Estimated by a model fitted to DFT

Crystal  Symmetry  System  Functional  Remark  Result
monoclinic HfO2  P21/c  In on Hf's site next to P on O's site  ML-predicted HSE06  shallow levels aren't counted  ε(+6/+4) − E_V 1.26 eV
3C-SiC  -  first-neighbour pair formed by a vacancy on the Si sublattice and interstitial K  ML-predicted HSE06  -  defect-pair binding energy for v_Si(0) + K_i(+1) → v_Si–K_i(+1) 1.08 eV
Al2O3  -  vacancy-assisted Sr on Al sites (with V_Al), q = -4, θ-phase  ML-predicted HSE06  -  migration enthalpy 2.99 eV
monoclinic Ga2O3  -  Ag_Ga-Zr_Ga complex  ML-HSE06  shallow levels aren't counted  location of ε(+2/+1) above the valence band edge 0.31 eV